Surrogate-model predictions

Fm-3m Be2C(111) on P2/c ScTaO4(010); ML-estimated r²SCAN+rVV10; work of separation W_sep 1.11 J/m²
cubic CdSe (100)/Mg2Ge (110) interface; ML-estimated r²SCAN+rVV10; work of separation W_sep 0.91 J/m²
PtGe2 (010)/Ni3Sn4 (001) interface; ML-estimated r²SCAN+rVV10; work of separation W_sep 1.88 J/m²
Ba2PCl (10-14)/NaScO2 (10-14) interface; ML-estimated r²SCAN+rVV10; work of separation W_sep 0.51 J/m²
Rb2Se (110)/Sr2NBr (10-14) interface; ML-estimated r²SCAN+rVV10; work of separation W_sep 0.39 J/m²
Pmmn RuB2(100) on I-42m Cu2HgSiTe4(103); ML-estimated r²SCAN+rVV10 (remark: this method failed a lab check: work of separation); work of separation W_sep 1.47 J/m²
NbPd3 (001)/RbMnF3 (100) interface; ML-estimated r²SCAN+rVV10 (remark: this method failed a lab check: work of separation); work of separation W_sep 1.61 J/m²
TaN (11-20) [P-6m2]/SnO2 (100) interface; ML-estimated r²SCAN+rVV10 (remark: this method failed a lab check: work of separation); work of separation W_sep 3.15 J/m²
TbMg (111)/SrAl4O7 (100) interface; ML-estimated r²SCAN+rVV10 (remark: this method failed a lab check: work of separation); work of separation W_sep 1.8 J/m²
RbSmS2 (0001)/CuBr (111)A interface; ML-estimated r²SCAN+rVV10; work of separation W_sep 0.45 J/m²
Bi3Se4 (0001)/monoclinic BiVO4 (010) interface; ML-estimated r²SCAN+rVV10 (remark: this method failed a lab check: work of separation); work of separation W_sep 0.32 J/m²
MnBi (10-10)/PdGe (011) interface; ML-estimated r²SCAN+rVV10; work of separation W_sep 1.56 J/m²
Fddd Ag2SeO4(011) on Pm-3m KZnF3(110); ML-estimated r²SCAN+rVV10; work of separation W_sep 0.76 J/m²
hexagonal Co (10-10)/AgBr (111) interface; ML-estimated r²SCAN+rVV10 (remark: this method failed a lab check: work of separation); work of separation W_sep 1.26 J/m²
ZnO (10-10)/YVO4 (110) interface; ML-estimated r²SCAN+rVV10; work of separation W_sep 1.03 J/m²
NbAs (103)/AgBr (110) interface; ML-estimated r²SCAN+rVV10 (remark: this method failed a lab check: work of separation); work of separation W_sep 0.85 J/m²